Estimates for ideal, clean interfaces

| Formula | Functional | Remark | Interfacial work of separation [J/m²] |
|---|---|---|---|
| Imma BaAg2(011) on F-43m ZrCoBi(110) | estimated r2SCAN+rVV10 | this method failed a lab check: work of separation | 1.6 |
| PtSi(100) (Pnma) on top of RhTe(10-11) (P63/mmc) | estimated r2SCAN+rVV10 | - | 2.4 |
| Re(0001) (P63/mmc) on top of Ta2C(0001) (P-3m1) | estimated r2SCAN+rVV10 | - | 5.8 |
| Fm-3m Cs2PbCl6(110) on Cc Cu2SnS3(010) | estimated r2SCAN+rVV10 | - | 0.5 |
| Al(100) (Fm-3m) on top of Li2Te(110) (Fm-3m) | estimated r2SCAN+rVV10 | this method failed a lab check: work of separation | 0.4 |
| Fe(110)/TiO2-terminated BaTiO3(001) stack | estimated r2SCAN+rVV10 | this method failed a lab check: a work of adhesion's change between two substrates | 2.1 |
| Rh(111) on TaC(001) (rock salt structure) | estimated r2SCAN+rVV10 | this method has passed no lab check, and failed one on pairs that react | 3.9 |
| MnPd(001) (P4/mmm) on top of YMg(100) (Pm-3m) | estimated r2SCAN+rVV10 | - | 3 |
| Rh(111) on Ta-ended TaN(10−12) (tungsten carbide structure) | estimated r2SCAN+rVV10 | this method has passed no lab check, and failed one on pairs that react | 5.2 |
| P3221 SiO2(01-11) on P63mc CdS(11-20) | estimated r2SCAN+rVV10 | - | 0.6 |
| FePd(001) (P4/mmm) on top of WN(10-10) (P-6m2) | estimated r2SCAN+rVV10 | - | 3.5 |
| YZn(110) (Pm-3m) on top of Sn(110) (I41/amd) | estimated r2SCAN+rVV10 | - | 2 |
| CoGe(100) (C2/m) on top of CaO2H2(0001) (P-3m1) | estimated r2SCAN+rVV10 | this method failed a lab check: work of separation | 0.4 |
| NiSi2(111) (Fm-3m) on top of Mo(110) (Im-3m) | estimated r2SCAN+rVV10 | - | 3.9 |
| P63/mmc Ta3AlC2(0001) on P63/mmc WB2(0001) | estimated r2SCAN+rVV10 | - | 6.9 |
| Pnma SnS(100) on R-3m Ca2AsI(0001) | estimated r2SCAN+rVV10 | - | 0.2 |
| Fd-3m ScNi2(100) on Pm-3m CsPbF3(100) | estimated r2SCAN+rVV10 | this method failed a lab check: work of separation | 2.5 |
| P4/mbm V3B2(100) on I4/mmm TaNi2(001) | estimated r2SCAN+rVV10 | - | 5.3 |
| CeO2(110) (Fm-3m) on top of AlInN2(100) (Pmc21) [wurtzite (11-20)] | estimated r2SCAN+rVV10 | - | 1.6 |
| Ti(0001)/ZnTiO3(10−14) stack | estimated r2SCAN+rVV10 | this method failed a lab check: a work of adhesion's change between two substrates | 3.5 |
| TaN(10-11) (P-6m2) on top of Pd20Te7(01-12) (R-3) | estimated r2SCAN+rVV10 | - | 3.5 |
| Fe3O4(100) (Fd-3m) on top of Co2FeAl(100) (Fm-3m) | estimated r2SCAN+rVV10 | - | 3.2 |
| Ta2B(001) (I4/mcm) on top of NbC(100) (Fm-3m) | estimated r2SCAN+rVV10 | - | 3.9 |
| Gd2BiO2(001) (I4/mmm) on top of HfGe2(021) (Cmcm) | estimated r2SCAN+rVV10 | - | 2.2 |
| LaPt2(100) (Fd-3m) on top of CdCN2(01-12) (R-3m) | estimated r2SCAN+rVV10 | this method failed a lab check: work of separation | 1.4 |
| Cmcm NiB(111) on Pm-3m Pd3Sn(100) | estimated r2SCAN+rVV10 | - | 3.7 |
| R-3m Ti5Al2C3(0001) on P63/mmc Cd(0001) | estimated r2SCAN+rVV10 | - | 3 |
| VN(100) (Fm-3m) on top of Sr2In2O5(100) (Ima2) | estimated r2SCAN+rVV10 | this method failed a lab check: work of separation | 2 |
| BAs(111)B (F-43m) on top of AgScSe2(0001) (P-3m1) | estimated r2SCAN+rVV10 | - | 1 |
| TiH2(112) (I4/mmm) on top of MnAs(10-10) (P63/mmc) | estimated r2SCAN+rVV10 | - | 1.6 |
| SrSb2O6(11-20) (P-31m) on top of BaCO3(001) (Pnma) | estimated r2SCAN+rVV10 | - | 0.6 |
| AgCl(100) (Fm-3m) on top of PbSe(100) (Fm-3m) | estimated r2SCAN+rVV10 | - | 0.5 |